Q: What does ML-r2SCAN meta-GGA give for Li5PtZn2 (space group Pbam) (remark: without LO-TO splitting)?
A: The highest zone-center phonon is 431 cm⁻¹.

Q: What does ML-r2SCAN meta-GGA give for RbBiO2 (space group C2/c)?
A: The estimated band gap is 2.4 eV.

Task: estimate the ML-r²SCAN+rVV10 with HSE06 band edges result for rhombohedral Ni3S2(10-11)/rhombohedral Sb2Te3(0001) (remark: this method failed a lab check).
Answer: electron barrier -0.2 eV

Task: estimate the ML-r2SCAN meta-GGA result for the La3Sn7/BP(001) contact.
Answer: interface energy 0.5 J/m²